Estimates from a network trained on simulations.

With ML-r²SCAN+U, we obtain for O8TaTi3 in #10 an incompressibility of 227 GPa.
With ML-HSE, we obtain for a (001)-oriented Ba2O8Sn3 surface in #12 (from the bulk band edges) an ionisation energy of 5.64 eV.
Calculations on Ba6O8Pd in #225 with ML-r²SCAN (remark: without LO-TO splitting) yield a highest optical phonon frequency at Γ of 477 1/cm.
Calculations on CsMo2O8Y in #13 with ML-r²SCAN (remark: without LO-TO splitting) yield a highest optical phonon frequency at Γ of 956 1/cm.